# Surrogate-model predictions for possibly hypothetical materials (not first-principles results)

Formula & Space group & Case & Method & Remark & Result \\
\hline
Rb$_{4}$LaNp$_{3}$S$_{8}$ & R$\bar{3}$m & - & ML-HSE & - & estimated band gap 1.38 eV \\
trigonal SnS$_{2}$(0001) covered by hexagonal WN(10$\bar{1}$2) & - & - & ML-r2SCAN+rVV10 with HSE06 band edges & this method failed a lab check & electron barrier 0.67 eV \\
K(110)–YAlO$_{3}$(001) interface & - & - & ML-r2SCAN+rVV10 & this method failed a lab check & work of separation 0.56 J/m² \\
F-43m GaSb(110) on F-43m ZnSe(110) & - & - & ML-r2SCAN+rVV10 & this method failed a lab check & work of separation 0.57 J/m² \\
orthorhombic CaTiO$_{3}$(010)/rhombohedral LaSb$_{5}$O$_{12}$(10$\bar{1}$4) & - & - & ML-r2SCAN+rVV10 with HSE06 band edges & - & valence offset (film less substrate) 0.34 eV \\
largely disordered Cd$_{3}$Ca/HfO$_{2}$, with 2 interfacial O atoms per nm² & - & - & ML-r²SCAN & a learned potential made the glass; this method failed a lab check & effective work function 3.77 eV \\
CsNa$_{2}$LiSn$_{2}$O$_{4}$ & Cmmm & - & ML-rev-vdW-DF2 & - & formation energy -1.57 eV per atom \\
Cu$_{16}$CdZn$_{7}$Si$_{8}$S$_{32}$ & Cm & - & ML-r²SCAN & - & formation energy -0.66 eV per atom \\
amorphous Ge40As31Se29 & - & - & ML-r2SCAN+rVV10 & a learned potential made the glass & density 4.85 g/cm³ \\
amorphous La55As41Sr4 oxynitride with 23% N & - & - & ML-HSE & a learned potential made the glass & estimated gap with tail states 3.84 eV \\
Sr$_{2}$Ga$_{3}$Ag & R$\bar{3}$m & - & ML-r²SCAN & - & formation energy -0.39 eV per atom \\
LiP$_{7}$ & I4$_{1}$/acd & point defect $\mathrm{Vac_{P}}$ & ML-HSE & further charges may be stable & transition level above valence band (0/-1) 1.21 eV \\
Ba(110)–Li$_{3}$PO$_{4}$(110) interface & - & - & ML-r2SCAN+rVV10 with HSE06 band edges & - & electron barrier 2.39 eV \\
Cu$_{2}$Rh(001) & Immm & - & ML-r²SCAN & - & work function 4.61 eV \\
Ga$_{3}$Sb$_{4}$Te$_{2}$As$_{3}$(010) & Pna2$_{1}$ & - & an ML model of the study of adsorption in HSE06+D4 (starting from r2SCAN+rVV10's structures) & - & adsorption energy of O by HSE06+D4 1.22 eV \\
AlP$_{0.1875}$Sb$_{0.8125}$/AlSb heterostructure grown on CdS$_{0.5}$Se$_{0.5}$(110) & - & - & ML-HSE06 + spin-orbit coupling & this method failed a lab check & electron barrier from the first layer into the second 0.02 eV \\